Estimates from a network trained on simulations for materials that may not exist

compound; space group; system; functional; remark; result
Ta6V8Ge3C10Sn3; Pm, monoclinic; -; ML-r2SCAN meta-GGA; -; shear elastic modulus 85 GPa
melt-quenched amorphous Si-Al-Y-O-N (cation ratio Si:Al:Y = 60:23:17, N/(N+O) = 0.06); -; -; ML-HSE06 hybrid DFT; a learned potential made the glass; predicted electronic band gap taking tail states into account 5.18 eV
K2LiCo3Pt6O18; Pnma; -; ML-r2SCAN+U; -; shear elastic modulus 43.8 GPa
IrTe2/GeSe monolayer contact; -; -; ML-r2SCAN+rVV10; -; unrelaxed work of adhesion 0.40 J m-2
UPdSb; P63/mmc, hexagonal; -; ML-r2SCAN+rVV10; -; predicted energy band gap 0.00 eV
La4Y4B3Ru; P2/m, monoclinic; -; ML-r2SCAN meta-GGA; -; heat of formation -0.23 eV atom⁻¹
Zn(0001)/phosphorene monolayer contact; -; -; ML-r2SCAN+rVV10; -; unrelaxed work of adhesion 0.55 J m-2
melt-quenched amorphous Si-Mg-O-N (cation ratio Si:Mg = 54:46, N/(N+O) = 0.38); -; -; an ML model of a learned potential; -; density 2.79 g/cc
Sb(0001) on CaF2(111) (fluorite type); -; -; ML-r2SCAN+rVV10 with HSE06 band edges; -; E_c − E_F at the interface 4.31 eV
BiScO(PO4); P-1, triclinic; -; ML-r2SCAN+U; -; CBM effective mass 1.84 m_0
In0.625Al0.1875Ga0.1875As/In0.625Ga0.375As0.5P0.5 on Al(110); -; -; ML-HSE06 + spin-orbit coupling; this method failed a lab check; conduction band offset E_c(In0.625Ga0.375As0.5P0.5) − E_c(In0.625Al0.1875Ga0.1875As) 0.06 eV
melt-quenched amorphous SiYOx (Si:Y = 95:5); -; -; ML-r2SCAN meta-GGA; a learned potential made the glass; predicted electronic band gap taking tail states into account 5.18 eV
β-Ga2O3(100)–Ba interface; -; -; ML-r2SCAN with HSE06 band edges; this method failed a lab check; E_c − E_F at the interface -0.04 eV
(201) GaZr2NbO8 surface; P2/m, monoclinic; -; ML-r2SCAN meta-GGA; -; surface formation energy 0.97 J m-2
CaHf0.25Zr0.75O3–NaSbO3 heterointerface, (001) orientation, at the in-plane lattice constant of SrTiO3; -; -; an ML model of a dielectric-dependent hybrid + spin-orbit coupling; this method failed a lab check; valence band offset E_v(CaZr0.75Hf0.25O3) − E_v(NaSbO3) 0.51 eV
CaSr2(PO4)2; R-3m, rhombohedral; at 300 K; ML-r2SCAN meta-GGA; -; κ_lat without phonon-isotope scattering 1.76 W/m·K
rubidium perrhenate; P213, cubic; -; ML-PBE0; -; heat of formation -1.90 eV atom⁻¹
Ba2MnPuO6; Fm-3m, cubic; -; ML-r2SCAN+U; without LO-TO splitting; highest phonon wavenumber at q = 0 (without LO–TO splitting) 653 cm^-1
Pa2Ta2S5O5; Pbcm; F on O's site, in the growth that favours it most; ML-r2SCAN with HSE06 band edges; further charges may be stable; formation energy ΔE_f with the Fermi level at the center of the bandgap -0.06 eV
Ca13Te2P4N8; C2/m, monoclinic; nitrogen vacancy defect (Vac_N); ML-HSE06 hybrid DFT; further charges may be stable; (+1/0) donor level above the valence band 1.07 eV
Sc2HfSb3; Immm, orthorhombic; -; ML-r2SCAN meta-GGA; -; predicted energy band gap 0.00 eV
elemental phosphorus; Cmce, orthorhombic; dilute Ge solute; ML-r2SCAN+rVV10; -; heat of solution with respect to the pure elemental solute 0.67 eV
(211) LaRhO surface; P213, cubic; -; ML-r2SCAN meta-GGA; -; surface formation energy 1.03 J m-2
diamond(110)–WB2 interface; -; -; ML-r2SCAN meta-GGA; -; specific interfacial energy 4.39 J m-2
Fe2PdGa; P21/m, monoclinic; -; ML-r2SCAN meta-GGA; -; heat of formation -0.21 eV atom⁻¹
Hf(10-10)/MoSSe monolayer (S side down) contact; -; -; ML-r2SCAN+rVV10; -; unrelaxed work of adhesion 4.08 J m-2
HgGaAlGeAs4; Pc, monoclinic; -; ML-r2SCAN+rVV10, without spin-orbit coupling, over all directions; -; CBM effective mass 0.066 m_0
MgAl2C2; P-3m1; Fe on C's site; an ML model of the study of a defect (r2SCAN, against HSE06's band edges); further charges may be stable; defect formation energy for a midgap Fermi level, minimized over the allowed atomic chemical potentials 3.54 eV
Rb2CaH4(001) [I4/mmm]/SrTa4O11(10-12) [P6322] junction; -; -; ML-r2SCAN+rVV10; this method failed a lab check; work of separation 0.97 J m-2
CsSr7Ir12O36(O2); R3, rhombohedral; neutral oxygen vacancy defect (Vac_O), O-rich; ML-r2SCAN meta-GGA; -; E_f 0.16 eV
PbTe(110) [Fm-3m] with a WS2(0001) [P63/mmc] overlayer, fit 3; -; -; ML-r2SCAN+rVV10 with HSE06 band edges; -; valence band offset E_v(WS2) − E_v(PbTe) -0.57 eV
melt-quenched amorphous Al0.58Si0.22Y0.2Ox; -; -; ML-r2SCAN+rVV10; a learned potential made the glass; energy of formation from the elements -3.30 eV atom⁻¹